Values estimated by a neural network for known or invented materials (not first-principles results).

ML-HSE06 + spin-orbit coupling predicts that the interface of AlGaP (Al content 25%) with GaAsSb (Sb content 43.75%) (substrate: InP(001)) (remark: this method failed a lab check) has a conduction band lineup (GaAs<sub>0.5625</sub>Sb<sub>0.4375</sub> measured from Al<sub>0.25</sub>Ga<sub>0.75</sub>P) of 0.08 eV. ML-HSE06 + spin-orbit coupling gives the interface of Si with GaAs (substrate: Ge(110)) (remark: this method failed a lab check) a conduction band lineup (GaAs measured from Si) of 0.39 eV. ML-HSE06 + spin-orbit coupling predicts that the interface of In<sub>0.3125</sub>Ga<sub>0.6875</sub>As<sub>0.6875</sub>P<sub>0.3125</sub> with AlAsP (P content 6.25%) (substrate: GaAs(001)) (remark: this method failed a lab check) has a conduction band lineup (AlAs<sub>0.9375</sub>P<sub>0.0625</sub> measured from In<sub>0.3125</sub>Ga<sub>0.6875</sub>As<sub>0.6875</sub>P<sub>0.3125</sub>) of 0.20 eV. ML-HSE06 + spin-orbit coupling gives the interface of Si with InGaAs (In content 25%) (substrate: Si(001)) (remark: this method failed a lab check) a conduction band lineup (In<sub>0.25</sub>Ga<sub>0.75</sub>As measured from Si) of 0.21 eV. ML-HSE06 + spin-orbit coupling predicts that the interface of AlGaSb (Al content 37.5%) with InGaSb (In content 68.75%) (substrate: InAs(110)) (remark: this method failed a lab check) has a conduction band lineup (In<sub>0.6875</sub>Ga<sub>0.3125</sub>Sb measured from Al<sub>0.375</sub>Ga<sub>0.625</sub>Sb) of -0.43 eV. ML-HSE06 + spin-orbit coupling gives the interface of In<sub>0.375</sub>Ga<sub>0.625</sub>As<sub>0.75</sub>P<sub>0.25</sub> with AlGaAs (Al content 68.75%) (substrate: GaAs(001)) (remark: this method failed a lab check) a conduction band lineup (Al<sub>0.6875</sub>Ga<sub>0.3125</sub>As measured from In<sub>0.375</sub>Ga<sub>0.625</sub>As<sub>0.75</sub>P<sub>0.25</sub>) of 0.46 eV. ML-HSE06 + spin-orbit coupling predicts that Ge/Zn0.875Mg0.125Se on AlAs0.6875P0.3125(001) (remark: this method failed a lab check) has a conduction band lineup (Zn<sub>0.875</sub>Mg<sub>0.125</sub>Se measured from Ge) of 0.02 eV. ML-HSE06 + spin-orbit coupling gives the interface of GaAs with GaAsP (P content 50%) (substrate: Zn<sub>0.8125</sub>Cd<sub>0.1875</sub>S(110)) (remark: this method failed a lab check) a conduction band lineup (GaAs<sub>0.5</sub>P<sub>0.5</sub> measured from GaAs) of 0.20 eV. ML-HSE06 + spin-orbit coupling gives CdS0.25Se0.375Te0.375/GaAs0.125Sb0.875 on CdSe0.75Te0.25(001) (remark: this method failed a lab check) a conduction band lineup (GaAs<sub>0.125</sub>Sb<sub>0.875</sub> measured from CdS<sub>0.25</sub>Se<sub>0.375</sub>Te<sub>0.375</sub>) of 0.21 eV. ML-HSE06 + spin-orbit coupling gives In0.9375Ga0.0625As/GaAs0.25Sb0.75 on In0.625Al0.375As(001) (remark: this method failed a lab check) a conduction band lineup (GaAs<sub>0.25</sub>Sb<sub>0.75</sub> measured from In<sub>0.9375</sub>Ga<sub>0.0625</sub>As) of 0.76 eV. ML-HSE06 + spin-orbit coupling gives the interface of In<sub>0.3125</sub>Al<sub>0.6875</sub>As<sub>0.5</sub>Sb<sub>0.5</sub> with InGaAs (In content 50%) (substrate: GaSb(001)) (remark: this method failed a lab check) a conduction band lineup (In<sub>0.5</sub>Ga<sub>0.5</sub>As measured from In<sub>0.3125</sub>Al<sub>0.6875</sub>As<sub>0.5</sub>Sb<sub>0.5</sub>) of -1.02 eV. ML-HSE06 + spin-orbit coupling gives GaAs0.0625Sb0.9375/Al0.5Ga0.5As0.25Sb0.75 on GaAs(001) (remark: this method failed a lab check) a conduction band lineup (Al<sub>0.5</sub>Ga<sub>0.5</sub>As<sub>0.25</sub>Sb<sub>0.75</sub> measured from GaAs<sub>0.0625</sub>Sb<sub>0.9375</sub>) of -0.03 eV. ML-HSE06 + spin-orbit coupling predicts that the interface of ZnSSe (Se content 56.25%) with InAlP (In content 93.75%) (substrate: InP(001)) (remark: this method failed a lab check) has a conduction band lineup (In<sub>0.9375</sub>Al<sub>0.0625</sub>P measured from ZnS<sub>0.4375</sub>Se<sub>0.5625</sub>) of -0.22 eV. ML-HSE06 + spin-orbit coupling gives the interface of ZnSeTe (Te content 31.25%) with AlGaAs (Al content 18.75%) (substrate: In<sub>0.81</sub>Al<sub>0.19</sub>As(001)) (remark: this method failed a lab check) a conduction band lineup (Al<sub>0.1875</sub>Ga<sub>0.8125</sub>As measured from ZnSe<sub>0.6875</sub>Te<sub>0.3125</sub>) of -0.35 eV. ML-HSE06 + spin-orbit coupling gives the interface of AlGaSb (Al content 31.25%) with InGaSb (In content 18.75%) (substrate: InP(001)) (remark: this method failed a lab check) a conduction band lineup (In<sub>0.1875</sub>Ga<sub>0.8125</sub>Sb measured from Al<sub>0.3125</sub>Ga<sub>0.6875</sub>Sb) of -0.19 eV. ML-HSE06 + spin-orbit coupling predicts that the interface of ZnCdSe (Zn content 68.75%) with Hg<sub>0.1875</sub>Zn<sub>0.5625</sub>Mg<sub>0.25</sub>Se (substrate: Zn<sub>0.875</sub>Cd<sub>0.125</sub>Se(001)) (remark: this method failed a lab check) has a conduction band lineup (Hg<sub>0.1875</sub>Zn<sub>0.5625</sub>Mg<sub>0.25</sub>Se measured from Zn<sub>0.6875</sub>Cd<sub>0.3125</sub>Se) of -0.10 eV.